Surrogate-model predictions

Hf0.5Zr0.5O2 in hafnia's polar orthorhombic form, with Hf and Zr in alternate (001) planes, complex of Ga occupying one Hf site and B substituting for Zr at nearest-neighbour separation
functional: ML-estimated HSE06
binding energy evaluated at the conduction band's bottom: -0.14 eV

wurtzite AlN, interstitial hydrogen beside substitutional manganese on the aluminum sublattice
functional: ML-HSE06
neutral binding energy: 3.09 eV

zinc-blende ZnS (F-43m), N substituting for S next to Nb replacing a Zn atom
functional: ML-estimated HSE06
energy lowering upon pairing, N_S(-1) + Nb_Zn(+1) → N_S–Nb_Zn(0): 0.95 eV

bixbyite Y2O3, single Cu interstitial with a single N atom replacing O as its nearest neighbour
functional: ML-HSE06
remark: shallow levels aren't counted
ε(+5/+4) above the valence band maximum: 0.71 eV

silicon, C interstitial beside an Ag_Si substitution
functional: estimated HSE06
remark: shallow levels aren't counted
thermodynamic charge transition level (0/-1) from the valence band: 0.63 eV

SiC (P63mc), vacancy-mediated bismuth diffusion, 4H, on Si's site, paired with a vacancy of Si, charge +2
functional: ML-estimated HSE06
activation energy for migration: 6.96 eV

rutile TiO2, nearest-neighbour pair of Ga occupying one Ti site and As at a site normally held by O
functional: estimated HSE06
remark: shallow levels aren't counted
energy of the +6/+4 transition below the conduction band bottom: 2.32 eV

Al2O3 (C2/m), diffusing W interstitials in charge state 0, θ-phase
functional: ML-predicted r2SCAN
diffusion barrier: 0.8 eV

zircon-type hafnium silicate, vanadium interstitial migration, q = +5
functional: surrogate HSE06
migration barrier: 1.07 eV

antiferrodistortive SrTiO3, 1NN complex of the Cu-on-Ti substitution with the Ta_Ti substitutional defect
functional: ML-estimated HSE06
pair binding energy (Cu_Ti(0) + Ta_Ti(+1) → Cu_Ti–Ta_Ti(+1)): 0.05 eV

diamond-cubic Ge (Fd-3m), nearest-neighbor pair of Zn replacing a Ge atom and In replacing a Ge atom
functional: ML-HSE06
energy lowering upon pairing, In_Ge(-1) + Zn_Ge(-2) → In_Ge–Zn_Ge(-3): -0.88 eV

zinc-blende ZnTe, In on Zn's site next to a vacancy of Te
functional: surrogate HSE06
charge-conserving binding energy for In_Zn(+1) + v_Te(+2) → In_Zn–v_Te(+3): -0.64 eV

HfO2 (Pca21), 1NN complex of the Mn-on-Hf substitution with one Be atom in an interstitial position
functional: ML-predicted HSE06
energy lowering upon pairing, Mn_Hf(-3) + Be_i(-2) → Mn_Hf–Be_i(-5): -0.14 eV

wurtzite GaN, extra, interstitial O atom beside an extra, interstitial C atom
functional: surrogate HSE06
neutral-state association energy: 1.92 eV

tetragonal SnO, Nb in place of one Sn atom next to a Zn atom occupying a Sn site
functional: ML-predicted HSE06
pair binding energy at total charge 0: 0.43 eV

β-Ga2O3, Fe_Ga-F_i complex
functional: ML-estimated HSE06
binding energy associated with Fe_Ga(+1) + F_i(0) → Fe_Ga–F_i(+1): 0.31 eV

wurtzite ZnO (P63mc), complex of La substituting for Zn and a Na interstitial
functional: ML-HSE06
binding energy (positive if they attract) (between neutral defects): -0.39 eV

In2O3 (Ia-3), As hopping via vacancies, bixbyite, on In's site, paired with a vacancy of In, charge -3
functional: ML-predicted HSE06
migration barrier: 2.3 eV

monoclinic ZrO2, single Sr atom replacing Zr adjacent to an extra N atom between lattice sites
functional: ML-predicted HSE06
binding energy (positive if they attract) (Sr_Zr(-2) + N_i(-2) → Sr_Zr–N_i(-4)): -0.48 eV

2H-WSe2, O_Se substitutional defect and Sr substituting for W side by side
functional: surrogate HSE06
remark: shallow levels aren't counted
transition level above valence band (+1/0): 0.02 eV

hexagonal La2O3, Cl on interstitial sites carrying total charge +3
functional: ML-estimated HSE06
migration energy: 1.61 eV

rock-salt MgO, complex of an extra O atom between lattice sites and the Be-on-Mg substitution at nearest-neighbour separation
functional: ML-estimated HSE06
binding energy (positive if they attract) (Be_Mg(0) + O_i(-2) → Be_Mg–O_i(-2)): 1.23 eV

GaAs (F-43m), migration of interstitial carbon, zinc-blende, charge +2
functional: surrogate r2SCAN
rate-limiting migration barrier: 1 eV

InGaZnO4 (P2/m), one Te atom in place of a host O atom adjacent to Li occupying one In site, an ordered alloy
functional: ML-estimated HSE06
binding energy for all-neutral constituents: 3.32 eV